At the ML-r²SCAN level, LaZr3F15 (R3m) shows a high-frequency relative permittivity of 2.44.
At the ML-r2SCAN+U and HSE06 level, ZnCoGeO4 (P4122) shows a high-frequency relative permittivity of 3.83.
According to ML-r²SCAN, NaZn2GaO4 (I-4) has a r2SCAN electronic dielectric constant of 3.57.
According to ML-r²SCAN, Bi1 Ca1 La1 O6 (P$\bar{3}$1m) has a high-frequency relative permittivity of 4.32.